Estimates, from a fitted model

For each compound: ML-estimated volume per atom [Å³]; ML-estimated melting point [kelvins]; ML-estimated hardness [GPa]
Na2NiInF7 is 13.07 1148 1.95
CsNiC3N3O3 is 17.00 781 2.98
CuHgBrO is 20.6 848 1.20
YbEuSi4P7 is 20.4 1501 6.3
Zn2GaNbN4 is 12.32 1816 11.8
Eu2MgS2O7 is 13.38 1316 6.7
Cd2Zn11 is 16.29 645 0.66
RbSmF4 is 16.92 1256 1.52
K2TiSn3O9 is 14.11 1622 6.0
Er3BS3O3 is 16.14 1757 6.6
Gd3Re2O10 is 12.68 1836 8.6
TeCN is 22.1 518 1.62
Rb3VP3NO9 is 15.73 1153 5.0
Li4H30Se2O23 is 9.19 504 0.74
Ba4S3 is 34.1 1705 1.61
monoclinic CsTa2CuS10 (Pc, no. 7) is 24.3 993 2.29
NaHGeSe2Cl2O4 is 17.03 596 1.75
KNaSn2Te5 is 35.3 744 0.94
orthorhombic Cs3CuBr5 (Pnma, no. 62) is 38.7 743 0.70
CaCd2Ge2 is 22.6 1014 2.74
Sn2B0.94Au0.06F7 is 16.41 501 1.82
TmBeNiAs2 is 15.87 1585 5.2
CaMn6.8Fe0.2O12 is 9.98 1755 11.0
CdNi3As is 13.49 1227 4.19